Neither calculated nor measured, every value below is a machine-learned model's estimate of what the named method would find. Some random noise has been added.

Our surrogate HSE06 estimate of the binding energy (positive if they attract) (between neutral defects) for Hf-site W next to H in an interstitial position in hafnium oxide (Pca2₁, orthorhombic) is about 4.26 eV.
In surrogate r²SCAN, the segregation energy (negative when the best interface site is more stable than a site inside the semiconductor) associated with a substitutional nitrogen atom in the interfacial region of amorphous Hf0.7Al0.3O1.59N0.18/SiGe(100) (remark: an idealized interface; a learned potential made the glass) is -1.40 eV.
Property: complex binding energy (> 0 is attractive) for neutral defects; system: platinum replacing cerium paired with germanium replacing cerium in fluorite ceria; surrogate HSE06 value: about 0.5 eV.
For the binding energy of the complex (positive = bound) for neutral pair from neutral constituents of a N(i)-H(Ge) pair in Ge, surrogate HSE06 yields 2.8 eV.
For iron at an interstitial site at an interface site in the amorphous Al2Mg2O5/Si(100) stack (remark: an idealized interface; a learned potential made the glass), we find the surrogate r²SCAN dopant segregation energy (best interface site relative to the semiconductor interior, negative if the interface is preferred) to be 0.1 eV.
When a single zirconium interstitial at the boundary between Ge(100) and a film of ZrSi2 (C49) (remark: an idealized interface) is treated with surrogate r²SCAN, the interfacial segregation energy (energy at the preferred interface site, taking the semiconductor interior as zero) is -2.40 eV.
According to surrogate r²SCAN, the segregation energy per dopant atom for an extra carbon atom between lattice sites in the interfacial region of amorphous B0.9Hf0.1O1.55/Si(100) (remark: an idealized interface; a learned potential made the glass) equals about -1.4 eV.
The predicted dopant segregation energy (best interface site relative to the semiconductor interior, negative if the interface is preferred) for a substitutional tin atom at the junction of Nb3Ge and SiGe(110) (remark: an idealized interface), using surrogate r²SCAN, is about -0.5 eV.
The surrogate HSE06 total association energy (energy released when the vacancy and all dopants come together, all species neutral) for the vacancy-centred SeIn2V cluster in diamond cubic Si (Fd-3m) is 5.77 eV.
As for the B2V cluster in diamond-cubic Ge (Fd-3m) with the nitrogen interstitial attached (remark: all defects neutral), the incremental interstitial binding energy with surrogate HSE06 comes out at 3.7 eV.
Checked the surrogate HSE06 binding energy of the complex (neutral defects, energy released on pairing) for the W_Si–Mn_Ge center in zinc-blende SiGe (F4̄3m, No. 216, ordered alloy structure) and got about 1.9 eV.
Surrogate HSE06 | the Sn(Ge)–Bᵢ center in diamond-cubic germanium | Eb for neutral pair from neutral constituents (energy cost of separating the pair) | 0.13 eV
Within surrogate r²SCAN, the segregation energy (energy change on moving the dopant from inside the semiconductor to its most stable interface site) for the aluminum interstitial in the interfacial region of amorphous Zr0.9Al0.1O1.95/Si(100) (remark: an idealized interface; a learned potential made the glass) comes to -1.8 eV.
Method: surrogate HSE06; property: association energy for neutral defects (positive = bound); structure: an O–Al defect pair (Oᵢ–Alᵢ) in α-germanium; value: 1.2 eV.
Our surrogate r2SCAN+rVV10 estimate of the relaxed separation energy per unit area for Pt(111) in contact with spinel-structured MgGa2O4(001) across an interface containing carbon impurities at 5.1e14 cm⁻² (remark: this method failed a lab check: a work of adhesion's change between two substrates) is about 0.8 J m-2.
